Neural-network predictions for known or invented materials (not simulated directly):

Within ML-HSE06 with spin-orbit coupling where it matters, over all directions, Bi3AlO6 in Cmc2_1, no. 36 is found to have an electron band mass of 0.89 m₀.
Within ML-r2SCAN+rVV10, Ba4Zr3Ti5WO23 in Im-3m, no. 229 is found to have an electron band mass of 0.81 m₀.
Within ML-r2SCAN+U, BaCrSbO6 in P312, no. 149 is found to have an electron band mass of 9.5 m₀.
Within ML-r2SCAN+rVV10, Ac3(PO4)2·8H2O in C2/c, no. 15 is found to have an electron band mass of 0.67 m₀.
BaNi3(P2O7)2 in P21/c was studied in ML-r2SCAN+U, where its electron band mass equals 38 m₀.
Within ML-r2SCAN+rVV10, Ge14H10CuS6O4 in Cc is found to have an electron band mass of 9.7 m₀.
CsVF4 in P2/c, no. 13 was studied in ML-r2SCAN+U, where its electron band mass equals 28 m₀.
Within ML-r2SCAN+rVV10, C24H22BrNS3 in P1, no. 1 is found to have an electron band mass of 6.7 m₀.
Within ML-r2SCAN meta-GGA, Ca2Ti2O6(O2) in P-1, no. 2 is found to have an electron band mass of 4.0 m₀.
Within ML-r2SCAN meta-GGA, NaUNbO6 in Pnma, no. 62 is found to have an electron band mass of 22.8 m₀.
KFeZrO4 in P6_3, no. 173 was studied in ML-r2SCAN+U, where its electron band mass equals 22.6 m₀.
GdSc2AsPt2O11 in P1 was studied in ML-r2SCAN meta-GGA, where its electron band mass equals 2.42 m₀.
Within ML-HSE06 with spin-orbit coupling where it matters, over all directions, HfSn2Te4 in Pnma (carriers: electrons) is found to have an electron band mass of 0.44 m₀.
BaInSb in P3m1, no. 156 was studied in ML-r2SCAN+rVV10, where its electron band mass equals 0.34 m₀.
Within ML-r2SCAN+rVV10, RbTlCdCl6 in P312, no. 149 is found to have an electron band mass of 1.07 m₀.
NaNbF6 in Fm-3m, no. 225 was studied in ML-r2SCAN meta-GGA, where its electron band mass equals 27.6 m₀.
Mo4Sb2O17 in P-1 was studied in ML-r2SCAN meta-GGA, where its electron band mass equals 1.40 m₀.
Within ML-r2SCAN meta-GGA, Ce2ThO6 in P1, no. 1 is found to have an electron band mass of 25.5 m₀.
Within ML-HSE06 with spin-orbit coupling where it matters, Ag2BaSiO4 in C222_1, no. 20 is found to have an electron band mass of 0.48 m₀.
Within ML-r2SCAN+rVV10, BaY2SiO3N2 in I4cm, no. 108 is found to have an electron band mass of 0.92 m₀.
Cs2Ag2SnPdS6 in P2_12_12_1, no. 19 was studied in ML-r2SCAN meta-GGA, where its electron band mass equals 2.15 m₀.
Within ML-r2SCAN meta-GGA, Cu4NiGe2S7 in P1, no. 1 is found to have an electron band mass of 3.4 m₀.
Within ML-r2SCAN+U, Ra2CeUO6 in Fm-3m is found to have an electron band mass of 3.6 m₀.
Within ML-r2SCAN+U, TlCrMo2O8 in P-3m1, no. 164 is found to have an electron band mass of 3.5 m₀.